A fitted model's guesses for known or invented materials:

ML-r2SCAN with HSE06's shift run on amorphous Ti66Si26Zr8 oxide (remark: a learned potential made the glass; this method failed a lab check) finished: estimated Tauc gap = 4.23 eV